Machine-learning estimates, not calculations

With ML-predicted r²SCAN+rVV10, we obtain for Fm-3m Rh(100) on Im-3m W(110) an interface separation energy of 6.57 J/m2.
With ML-predicted r²SCAN+rVV10, we obtain for a SrTiO3 (110)/KF (100) junction an interface separation energy of 0.36 J/m2.
With ML-predicted r²SCAN+rVV10, we obtain for P4/mmm NbRu(111) on Cmmm Nb5B6(010) an interface separation energy of 5.14 J/m2.
Calculations on a NdGa2 (0001)/TaIrTe4 (001) junction with ML-predicted r²SCAN+rVV10 yield an interface separation energy of 1.52 J/m2.
Calculations on a TaB2 (10-11)/ZnRh2O4 (110) junction with ML-predicted r²SCAN+rVV10 (remark: this method failed a lab check: work of separation) yield an interface separation energy of 3.09 J/m2.
Calculations on a PaAs2 (001)/NaYS2 (0001) junction with ML-predicted r²SCAN+rVV10 (remark: this method failed a lab check: work of separation) yield an interface separation energy of 0.29 J/m2.
With ML-predicted r²SCAN+rVV10, we obtain for a Mg3NF3 (100)/Sr2In2O5 (100) junction an interface separation energy of 1.36 J/m2.
Calculations on a SrTl (100)/LiCl (100) junction with ML-predicted r²SCAN+rVV10 (remark: this method failed a lab check: work of separation) yield an interface separation energy of 0.43 J/m2.
Calculations on a LaMg (110)/KErTe2 (10-14) junction with ML-predicted r²SCAN+rVV10 (remark: this method failed a lab check: work of separation) yield an interface separation energy of 1.01 J/m2.
With ML-predicted r²SCAN+rVV10, we obtain for a TiC (100)/Sr3V2O8 (01-12) junction (remark: this method failed a lab check: work of separation) an interface separation energy of 0.74 J/m2.
Calculations on a PtTe (0001)/Sr3GaN3 (0001) junction with ML-predicted r²SCAN+rVV10 (remark: this method failed a lab check: work of separation) yield an interface separation energy of 0.68 J/m2.
Calculations on a ZrRh3 (111)/HfS2 (0001) junction with ML-predicted r²SCAN+rVV10 (remark: this method failed a lab check: work of separation) yield an interface separation energy of 1.7 J/m2.
With ML-predicted r²SCAN+rVV10, we obtain for a TaMoN (001)/CaTe (100) junction (remark: this method failed a lab check: work of separation) an interface separation energy of 0.82 J/m2.
With ML-predicted r²SCAN+rVV10, we obtain for an InTe (100)/PtCoO2 (0001) junction an interface separation energy of 3.26 J/m2.
With ML-predicted r²SCAN+rVV10, we obtain for a MnGa (001)/LiI (100) junction (remark: this method failed a lab check: work of separation) an interface separation energy of 0.6 J/m2.
With ML-predicted r²SCAN+rVV10, we obtain for P42/mnm MoO2(101) on Pm-3m PrHg(111) an interface separation energy of 2.72 J/m2.
With ML-predicted r²SCAN+rVV10, we obtain for BaO-terminated BaZrO3 (001) (cubic perovskite structure) with a Sr (111) overlayer (remark: this method failed a lab check: a work of adhesion's change between two substrates) a work of interfacial separation per unit area of 0.64 J/m2.
Calculations on a Ta2B (101)/ZnSnF6 (01-12) junction with ML-predicted r²SCAN+rVV10 (remark: this method failed a lab check: work of separation) yield an interface separation energy of 3.07 J/m2.
Calculations on P21212 Pd7Se4(110) on I-42d CdSiAs2(110) with ML-predicted r²SCAN+rVV10 (remark: this method failed a lab check: work of separation) yield an interface separation energy of 1.61 J/m2.
With ML-predicted r²SCAN+rVV10, we obtain for a TaAs (001)/Si (100) junction (remark: this method failed a lab check: work of separation) an interface separation energy of 3.57 J/m2.
With ML-predicted r²SCAN+rVV10, we obtain for an Al4CO4 (110)/Na3As (10-10) junction an interface separation energy of 1.49 J/m2.
Calculations on HfO2 (111) (baddeleyite structure) with a Sc (0001) overlayer with ML-predicted r²SCAN+rVV10 (remark: this method failed a lab check: a work of adhesion's change between two substrates) yield a work of interfacial separation per unit area of 2.08 J/m2.
Calculations on P63/mmc AlTi4N3(0001) on Fm-3m Rb2Se(110) with ML-predicted r²SCAN+rVV10 (remark: this method failed a lab check: work of separation) yield an interface separation energy of 1.03 J/m2.
Calculations on I4/mmm Bi2O2Se(101) on R-3m Bi2GeTe4(0001) with ML-predicted r²SCAN+rVV10 yield an interface separation energy of 0.32 J/m2.